Estimates, from a fitted model

For each compound: ML-estimated Young's modulus [gigapascals]; ML-estimated compression modulus [GPa]; ML-estimated energy of formation [eV/atom]; ML-estimated thermal conductivity κ [W/(m K)]; ML-estimated highest zone-centre phonon frequency [cm⁻¹]
Mn2AlC: 224 137 -0.20 17 652
Zr0.92Y0.08O1.926: 217 185 -3.8 3.5 734
Ta<sub>0.7</sub>Fe<sub>2.3</sub> (P6<sub>3</sub>/mmc, no. 194): 253 204 -0.12 15 313
C0.95N0.05Ta0.69Ti0.28V0.03 (Fm-3m): 502 313 -0.8 26 744
Mn<sub>3</sub>SbN<sub>0.8</sub>O<sub>0.2</sub>: 128 86 -0.39 3.8 521
Dy<sub>6</sub>Se<sub>5</sub>S: 99 87 -2.1 16 242
Ge<sub>0.1</sub>Si<sub>0.9</sub>C: 430 216 -0.33 130 899
CdNiBi: 80 78 -0.05 27 178
SrCrAs<sub>2</sub>O<sub>7</sub>: 83 63 -2.1 2.6 947
ZrMnH: 168 121 -0.40 9 932
Ta<sub>0.7</sub>V<sub>0.3</sub>C: 505 323 -0.68 26 707
Ti<sub>2</sub>Hf<sub>3</sub>La<sub>2</sub>N<sub>3</sub> (Fm-3m, no. 225): 183 133 -1.2 13 537
Fe0.39Ni0.61: 201 175 -0.08 120 289
Fe<sub>1.85</sub>SiRu<sub>0.15</sub>: 256 192 -0.33 11 422
Ho<sub>2</sub>Zr<sub>2</sub>S<sub>7</sub>: 101 82 -2.0 1.1 384
Hf<sub>0.1</sub>Mo<sub>0.9</sub>: 298 240 -0.06 77 285
Sm1.9Ho0.1O3: 154 142 -3.8 3.0 583
Cr<sub>6</sub>AlSiC<sub>4</sub>: 275 197 -0.20 7.9 704
Mg0.7Cu0.3O: 242 148 -2.4 9 606
Hf<sub>0.31</sub>Ti<sub>0.69</sub>: 117 103 -0.03 18 205
O<sub>2</sub>Ho: 195 178 -3.4 5.2 786
BIS<sub>2</sub>O<sub>8</sub>: 40.0 22.3 -1.4 2.4 1400
Ga<sub>5</sub>Nd<sub>4</sub>Ni (Pm-3m, no. 221): 96 72 -0.70 7.6 220
MgTiCo₂As₂: 167 119 -0.61 5.2 350